Learned estimates of DFT results for possibly hypothetical materials (not simulated directly)

Calculations on interstitial H in monoclinic Ba2LiAg2BrF4 [P21] (in the growth environment that most promotes this defect) with ML-r2SCAN with HSE06 band edges (remark: further charges may be stable) yield an E_form at the VBM (q = +1) of 0.77 eV. With ML-r²SCAN, we obtain for trigonal Ca4Zn32SbPd10 [P3] a ρλ product along the best axis of 15.0 ×10⁻¹⁶ Ω m². With ML-r²SCAN, we obtain for CaMg3In6Co2 [P4/mmm] an unscreened intraband plasma energy of 3.53 eV. With ML-r2SCAN+rVV10, we obtain for triclinic CaGa2TeSe3 [P1] (for T = 300 K) a percent 4-phonon contribution to τ⁻¹ of heat-carrying phonons of 15.8. With ML-r²SCAN, we obtain for tetragonal Mn7Ga2Ni2Pt2 [I4/mmm] a localised surface plasmon Q factor (−ε1/ε2) for 633 nm light of 0.03. With ML-r²SCAN, we obtain for trigonal IrPt2 [P-3m1] a volume-normalized absorption cross section of a small nanosphere in water (700–1350 nm) of 1.56 μm²/μm³. Calculations on rhombohedral Ba3Y3Zn9Ga5Ru [R-3m] with ML-r²SCAN yield a ρλ product along the best axis of 22.5 ×10⁻¹⁶ Ω m². Calculations on trigonal RaNpTiO6 [P-31c] with ML-r2SCAN shifted to the HSE06 gap yield an absorption coefficient at 589 nm from direct transitions of 0.0 per μm.